# Predictions of a model fitted to DFT for possibly hypothetical materials (not simulated directly)

With ML-r2SCAN, we obtain for Na3CuO2 (space group Ibam) a shear modulus of 30.6 GPa.